ML-r2SCAN shifted to the HSE06 gap gives lithium gold fluoride (LiAuF₆) (space group No. 148) a zero-frequency electronic birefringence Δn(0) of 0.009.